ML-r2SCAN+rVV10 gives an orthorhombic Na2Se3(110) slab [Cmc21] (from the bulk band edges) an E_vac − E_VBM of 4.92 eV. ML-hybrid DFT (HSE06) predicts that a cubic Rb2Se(331) slab [Fm-3m] (from the bulk band edges) has an E_vac − E_VBM of 3.97 eV. ML-hybrid DFT (HSE06) predicts that a rhombohedral SrB2S4(0001) slab [R-3c] (from the bulk band edges) has an E_vac − E_VBM of 7.41 eV. ML-r2SCAN+U gives a rhombohedral RuMnNiLiO6(02-21) slab [R3] (from the bulk band edges) an E_vac − E_VBM of 6.39 eV.